* triclinic CdIn2Te2O2 (P1): ML-r²SCAN+rVV10 and r²SCAN highest transverse thin-film piezoelectric coefficient e_31,f 0.52 C m⁻²
* monoclinic LuZnPO (Cc): ML-DFT (r2SCAN) electron-polaron mass m_pol 0.76 m_0
* tetragonal FeNi4Ge3 (P4/mmm): ML-DFT (r2SCAN) Debye temperature 342 K
* rhombohedral SrLi4Sb2 (R-3m): ML-DFT (r2SCAN) formation energy per atom including spin-orbit coupling -0.90 eV/atom
* tetragonal SrMg4Si3 (P42/mnm): ML-DFT (r2SCAN) R at λ = 633 nm 48.1 %
* rhombohedral Ac2LaVO6 (R-3): ML-r²SCAN+U shifted to the HSE06 gap long-wavelength limit of the optical refractive index n_∞ 2.05
* trigonal La2Au4SnBi (P-3m1): ML-DFT (r2SCAN) elastic constant C33 110 GPa
* triclinic K4Sn4(C2O4)3F6 (P-1): ML-DFT (r2SCAN) estimated dE_g/d ln V 4.20 eV